Values estimated by a neural network for real and hypothetical materials (not calculations).

| crystal | space group | system | theory | remark | result |
|---|---|---|---|---|---|
| Ca3Sc4Bi4 | Immm | (130) surface | ML-r2SCAN+rVV10 | - | work function Φ 3.2 eV |
| tetraaluminium tricarbide | R-3m, rhombohedral | Mn atom occupying an Al lattice site (MnAl) | ML-DD-RSH-CAM | further charges may be stable | (0/-) charge transition level above the VBM 1.0 eV |
| C12H16Br2Se2 | I-4 | - | ML-r2SCAN+rVV10 | - | effective mass of holes 6 m_e |
| Rb2CuAu2 | C2/c | neutral Cu vacancy, Cu-rich | ML-r2SCAN | - | formation energy E_f 0.0 eV |